// KAuBr3: ML-estimated band gap is 1.2 eV
Q: What is the ML-estimated bandgap of Ag2LuYbSe4?
A: 1.05 eV.